ML estimates for known or invented materials (not calculations):

Task: estimate the ML-r2SCAN+rVV10 with HSE06 band edges result for the TmAu(111) [Pm-3m]/AlSb(110) [F-43m] interface (remark: this method failed a lab check; 4f levels left out).
Answer: n-type Schottky barrier height 0.9 eV

Q: What does ML-r2SCAN+rVV10 with HSE06 band edges give for the Pd3Sn(110) [Pm-3m]/Rh2O3(001) [Pbcn] interface (remark: this method failed a lab check)?
A: The n-type Schottky barrier height is 1.1 eV.

Task: estimate the ML-r2SCAN+rVV10 with HSE06 band edges result for Fd-3m MgCu2(110) on Pnma GeS(100) (remark: this method failed a lab check).
Answer: n-type Schottky barrier height 0.7 eV

Q: What does ML-r2SCAN+rVV10 with HSE06 band edges give for the ZrNi3(10-10) [P63/mmc]/KBr(100) [Fm-3m] interface (remark: this method failed a lab check)?
A: The n-type Schottky barrier height is 1.4 eV.

Q: What does ML-r2SCAN+rVV10 with HSE06 band edges give for the Ir3Si(101) [I4/mcm]/CaTa4O11(11-20) [P6322] interface (remark: this method failed a lab check)?
A: The n-type Schottky barrier height is 1.8 eV.

Task: estimate the ML-r2SCAN+rVV10 with HSE06 band edges result for the Ag(111) [Fm-3m]/SnO2(110) [P42/mnm] interface, coincidence cell 3 (remark: this method failed a lab check).
Answer: n-type Schottky barrier height -0.2 eV

Task: estimate the ML-r2SCAN+rVV10 with HSE06 band edges result for P6/mmm LaGa2(0001) on F-43m ZnS(110) (remark: this method failed a lab check).
Answer: n-type Schottky barrier height 1.0 eV

Q: What does ML-r2SCAN+rVV10 with HSE06 band edges give for the Y5Ge3(10-10) [P63/mcm]/K2PtS2(011) [Immm] interface (remark: this method failed a lab check)?
A: The n-type Schottky barrier height is 0.3 eV.

Q: What does ML-r2SCAN+rVV10 with HSE06 band edges give for the HoTl(110) [Pm-3m]/Sr4As2O(001) [I4/mmm] interface (remark: this method failed a lab check; 4f levels left out)?
A: The n-type Schottky barrier height is 0.2 eV.

Task: estimate the ML-r2SCAN+rVV10 with HSE06 band edges result for the Sb(0001) [R-3m]/Li2CN2(213) [I4/mmm] interface (remark: this method failed a lab check).
Answer: n-type Schottky barrier height 3.4 eV

Task: estimate the ML-r2SCAN+rVV10 with HSE06 band edges result for Fm-3m Co(100) on R-3c Cr2O3(0001) (remark: this method failed a lab check).
Answer: n-type Schottky barrier height 1.8 eV

Q: What does ML-r2SCAN+rVV10 with HSE06 band edges give for Fm-3m Ag(100) on F-43m ScAuSn(100) (remark: this method failed a lab check)?
A: The n-type Schottky barrier height is 0.3 eV.